Q: What does ML-HSE06 give for a substitutional oxygen impurity at the arsenic site in TaRuAs in F-43m, No. 216 (remark: further charges may be stable)?
A: The ε(+1/0) − Ev is 0.26 eV.

Task: estimate the ML-r2SCAN result for BaSrZn2F8 in I-4, No. 82.
Answer: electron effective mass 0.57 m₀

Q: What does ML-r2SCAN give for Mn8CoNiPt6 in R-3m, No. 166?
A: The E_form is -0.57 eV per atom.

Task: estimate the ML-r2SCAN+rVV10 result for Na2ScSbTe4 in P2/m, No. 10.
Answer: electron effective mass 0.56 m₀

Q: What does ML-r2SCAN give for amorphous Ga–Sr–La–O–N (25.2 at.% Ga, 14 at.% Sr, 7.5 at.% La, 34.2 at.% O and 19.2 at.% N) (remark: a learned potential made the glass)?
A: The ΔE_form is -2.02 eV per atom.

Q: What does ML-r2SCAN give for Nb3Co2Ni4 in I4/mmm?
A: The modulus of elasticity in shear is 79 GPa.

Task: estimate the ML-r2SCAN result for the (11-20) surface of KLi7(O2)4 in P-3m1.
Answer: E_surf 0.67 J m-2

Task: estimate the ML-r2SCAN result for the (11-3) surface of Zr2CuSi2 in C2/m.
Answer: E_surf 1.96 J m-2

Task: estimate the ML-r2SCAN+rVV10 result for amorphous Si23La9.2Al3.2O64.6 (remark: a learned potential made the glass).
Answer: Young's modulus 71 GPa

Task: estimate the ML-r2SCANh result for IO2 in P21/c, No. 14 (remark: without LO-TO splitting).
Answer: ω_max(Γ) 796 1/cm

Task: estimate the ML-r2SCAN result for Br dissolved in Cu at 550 K.
Answer: Gibbs energy of GB segregation -1.14 eV

Q: What does ML-r2SCAN+rVV10 give for Mg(0001)/monolayer PtS2?
A: The unrelaxed separation energy per unit area is 2.00 J m-2.

Q: What does ML-r2SCAN give for a dilute Si solute in In in I4/mmm?
A: The heat of solution ΔH_sol from the pure element is 1.24 eV.

Task: estimate the ML-HSE06 result for AcCu8Co7O16 in P2/m, No. 10.
Answer: predicted band-gap energy 2.39 eV

Task: estimate the ML model of a dielectric-dependent hybrid + spin-orbit coupling result for the interface of Pb0.5Ba0.5TiO3 with NaTaO3, pseudomorphic on La0.5Y0.5ScO3(001) (remark: this method failed a lab check).
Answer: VBM of Ba0.5Pb0.5TiO3 relative to NaTaO3 0.92 eV

Q: What does ML-r2SCAN give for SrMg2AlSn in I4mm, No. 107?
A: The unscreened plasma frequency is 3.81 eV.